Predictions of a model fitted to DFT:

Formula, Space group, Functional, Result
C₁₈H₂₀Cl₂NiO₄, P1̄, ML-r²SCAN+rVV10 shifted to the HSE06 gap, onset of direct absorption at 10 per μm 4.65 eV
SrPt2Bi2, C2/m, ML-r²SCAN+rVV10, net moment 0.000 μB/atom
Cu2HfO3, P63/mcm, ML-r²SCAN+U shifted to the HSE06 gap, refractive index at 589 nm (along c) 2.18
CaRh2Sn, R-3m, ML-DFT (r2SCAN), interband ε2 (0.75 eV) 40.6